formula, symmetry, method, reflectance below the gap
lithium metaborate, Pbcm, ML-HSE06, 0.0488
FeZn2GaTe4, I-42m, ML-r2SCAN and r2SCAN+rVV10, 0.268
Lu2GeO5, P21/c, ML-r2SCAN, 0.099
PdCdS2, I-42d, ML-r2SCAN, 0.295